| compound | space group | case | functional | remark | result |
|---|---|---|---|---|---|
| cubic Li2TlBi | No. 225 | (100) surface | ML-r2SCAN | - | specific surface energy 0.40 J m⁻² |
| monoclinic Hf3Zn3SiB2Os3 | No. 13 | - | ML-r2SCAN | - | bulk modulus 198 GPa |
| hexagonal Ru | No. 194 | Ge in dilute solid solution | ML-r2SCAN | - | solution energy relative to the elemental solute 0.22 eV |
| amorphous Fe51B40Y9 | - | - | ML-r2SCAN | a learned potential made the glass | formation energy E_f -0.07 eV per atom |